AuTh2Zn3 (Fmmm, no. 69) | ML-r2SCAN | elastic tensor component C11: 141 GPa
ZnPtF6(01-12) (R-3)/GeSb2Te4(0001) (R-3m) interface | ML-r2SCAN+rVV10 with HSE06 band edges | conduction-band offset (ZnPtF6 minus GeSb2Te4): 0.02 eV
Ac10Bi3Te3 (P-62m, no. 189) | ML-r2SCAN+rVV10 | reflectance at a wavelength of 650 nm: 39.7 %
NiO12V6 (R-3, no. 148) | ML-r2SCAN+U | largest local moment: 1.60 Bohr magnetons
Ca4Mg[B4O6(OH)6](CO3)2 (C2/m) | ML-HSE06 | optical refractive index: 1.614
AgPTe2Y4 (P2/m, no. 10) | ML-r2SCAN+rVV10 | reflectance at the dip minimum: 24.2 %
glassy (Hf0.62Ti0.38)O2 | ML-r2SCAN+rVV10 (remark: a learned potential made the glass) | average cation coordination: 6.18
Ca2O7Si2Zn (Ibca, no. 73) | ML-r2SCAN | electron–LO-phonon coupling constant αe: 2.69